Neural-network predictions for possibly hypothetical materials (not simulated directly).

At the ML-r²SCAN+rVV10 with HSE06 band edges level, the CuPd(110)/X1 oxyorthosilicate-structured La$_2$SiO$_5$(100) interface shows a Schottky barrier to the conduction band of 3.2 eV.
At the ML-r²SCAN+rVV10 with HSE06 band edges level, the Tl(0001)/TiO2-terminated cubic perovskite-structured BaTiO$_3$(001) interface shows a Schottky barrier to the conduction band of 0.0 eV.